Cs$_2$Te$_2$S [Pnma] by ML-r2SCAN and r2SCAN+rVV10 → high-frequency relative permittivity 5.6
(2$\bar{1}$$\bar{1}$2) BaSb$_2$O$_6$ surface [P$\bar{3}$1m] by ML-r2SCAN+rVV10 → E$_{surf}$ 1.1 J/m^2
ThMn3P2 [Immm] by ML-r²SCAN → estimated VBM–CBM gap 0.0 eV
CaSrF$_4$ [Cmc2$_1$] by ML-r²SCAN → high-frequency relative permittivity 2.1